Output of a DFT surrogate (not calculations).

Formula & Symmetry & Functional & Single-crystal elastic constant C12 [GPa] \\
\hline
rhombohedral Al3V2Zn & R-3m, no. 166 & ML-r²SCAN & 54 \\
monoclinic AcHo2La2SbSe9 & C2/m, no. 12 & ML-r2SCAN+rVV10 & 34 \\
cubic FePd6Tm & Fm-3m, no. 225 & ML-r²SCAN & 141 \\
orthorhombic Bi4Ca12N10SeU4 & Cmmm, no. 65 & ML-r2SCAN+rVV10 & 33 \\
La3Hf4N3 & Fm-3m & ML-r²SCAN & 65 \\
hexagonal Cu3Sc & P6_3/mmc, no. 194 & ML-r²SCAN & 98 \\
monoclinic Ba2In3Ni2 & C2/m, no. 12 & ML-r²SCAN & 34 \\
trigonal IrNiO6Ra & P312, no. 149 & ML-r2SCAN+U and HSE06 & 96 \\
hexagonal FSc2Y & P6/mmm, no. 191 & ML-r²SCAN & 38 \\
Mg5MnS6 & C2/m & ML-r²SCAN & 45 \\
rhombohedral Bi3Ga10S2Zr40 & R3m, no. 160 & ML-r²SCAN & 76 \\
triclinic ORuSSe2W & P1, no. 1 & ML-r2SCAN+rVV10 & 47 \\
orthorhombic Al4GaIrSc2 & Amm2, no. 38 & ML-r²SCAN & 98 \\
monoclinic Hg3S2Te & C2, no. 5 & ML-r2SCAN+rVV10 & 19 \\
Ni2MoRu2Pt & P-42m & ML-r²SCAN & 211 \\
tetragonal Mg5Sb4 & I4/m, no. 87 & ML-r²SCAN & 30 \\
rhombohedral C2MgO6V & R-3, no. 148 & ML-r2SCAN+U & 89 \\
tetragonal Mg2Pt9Ta & P4/mmm, no. 123 & ML-r²SCAN & 180 \\
TmCoGe & Pnma & ML-r²SCAN & 44 \\
rhombohedral BiMg3Nd3 & R-3m, no. 166 & ML-r²SCAN & 30 \\
monoclinic Au4RuSSe2 & P2/m, no. 10 & ML-r2SCAN+rVV10 & 59 \\
orthorhombic CaGa2Y3 & Pmc2_1, no. 26 & ML-r²SCAN & 35 \\
Zn2MgRh4Sc3 & P-4m2 & ML-r²SCAN & 97 \\
triclinic Al2B4S9Sr3Te3 & P-1, no. 2 & ML-r2SCAN+rVV10 & 19 \\
NaFeAs2O7 & P21/c & ML-r2SCAN+U & 46 \\
hexagonal NbPdSb4 & P-62m, no. 189 & ML-r²SCAN & 72 \\
BiPo3Te2 & P-3m1 & ML-r²SCAN & 26 \\
tetragonal Ag3PtSi2 & P4/mmm, no. 123 & ML-r²SCAN & 91 \\
LaMg3ScOs2 & P42/mnm & ML-r²SCAN & 57 \\
tetragonal Al4La7Pt4Zr & I4mm, no. 107 & ML-r²SCAN & 50 \\
La4Si9Sb22 & R-3m & ML-r2SCAN+rVV10 & 31 \\
orthorhombic PtSb3Th & Pbcm, no. 57 & ML-r²SCAN & 65 \\